# Surrogate-model predictions (not calculations)

crystal & space group & functional & result \\
\hline
ZnBAlAs$_2$S (11$\bar{2}$0) surface & #156 & ML-r2SCAN & ionization potential 5.35 eV \\
Ca$_2$Zn$_4$GaSi$_3$ (103) surface & #115 & an ML model of the study of adsorption in HSE06+D4 (starting from r2SCAN+rVV10's structures) & adsorption energy of O by HSE06+D4 -1.25 eV \\